# Learned estimates of DFT results for known or invented materials (not calculations)

Q: What does ML-r2SCAN with HSE06's shift give for amorphous In19Se41S19Te21 (remark: a learned potential made the glass; this method failed a lab check)?
A: The estimated Tauc gap energy ET is 0.95 eV.

Q: What does ML-DD-RSH-CAM give for Li on Mg's site in Mg3V2O8 in R-3m (remark: further charges may be stable)?
A: The transition level ε(-/0) measured from the VBM is 1.87 eV.

Q: What does an ML model of the study of a defect (r2SCAN+rVV10, against HSE06's band edges) give for an Al-on-Sn substitution in ordered Mg0.5Zn0.5SnAs2 in I-4, no. 82 (remark: further charges may be stable)?
A: The defect formation energy for a midgap Fermi level, minimized over the allowed atomic chemical potentials is 0.38 eV.

Task: estimate the ML-r2SCAN+rVV10 with HSE06 band edges result for interstitial As in AsTeS3 in P21/c (remark: further charges may be stable).
Answer: transition level ε(0/+) measured from the VBM 0.67 eV